Properties predicted by machine learning for real and hypothetical materials:

Task: estimate the ML-r2SCAN+rVV10 result for Zr5Al3C(10-10)/Y2Hf2O7(110) (Fd-3m).
Answer: shortest interatomic distance across the interface 1.85 Å

Task: estimate the ML-r2SCAN+rVV10 result for Ca3Te2O (I4/mmm).
Answer: bulk-to-shear modulus ratio 1.81

Q: What does ML-r2SCAN shifted to the HSE06 gap give for K2O (P42/mnm)?
A: The Abbe no. is 12.2.

Q: What does ML-r2SCAN+rVV10 give for AgW3Se8 (P-6m2)?
A: The vibrational free energy at 100 K is 25.6 meV per atom.

Task: estimate the ML-r2SCAN+rVV10 result for BaAuScSe3 (P21/m).
Answer: estimated band gap with SOC 0.23 eV

Q: What does ML-r2SCAN give for Sc2Cu5Ga3 (Cmc21)?
A: The reflectance at the dip is 46.1 %.

Task: estimate the ML-r2SCAN result for ordered Nb0.75Ta0.25Sb (R3).
Answer: total DOS at the Fermi energy 0.410 per eV per atom

Q: What does ML-HSE06 with spin–orbit coupling give for AlP/GaAs0.125P0.875 on AlP(001)?
A: The estimated energy gap of the first layer is 2.26 eV.

Task: estimate the ML-r2SCAN shifted to the HSE06 gap result for SrCuSbOSe2 (P21/m).
Answer: refractive index n (λ → ∞) 3.01

Q: What does ML-r2SCAN+rVV10 give for RaGeSe2 (R-3m)?
A: The density ρ is 6.26 g cm⁻³.

Q: What does ML-r2SCAN give for Ca2LuNbO6 (C2/m)?
A: The estimated volume deformation potential of the band gap aV is -1.43 eV.

Task: estimate the ML-r2SCAN result for Ta2Nb6Ni2P5 (Fm-3m).
Answer: total DOS at the Fermi energy 0.413 per eV per atom

Q: What does ML-r2SCAN give for Cr5Sn4 (Immm)?
A: The Young's modulus (Y) is 112 GPa.

Task: estimate the ML-r2SCAN result for La5Sc10Ge9Sb3 (Immm).
Answer: volume-normalized absorption cross section of a small nanosphere in water (700–1350 nm) 4.58 μm²/μm³

Q: What does ML-r2SCAN give for Sr3Pd6Ga2 (Im-3m)?
A: The stiffness matrix element C12 is 54 GPa.

Task: estimate the ML-r2SCAN result for Sc2VZn3 (Cmmm).
Answer: d(log moment)/d(log volume) 1.01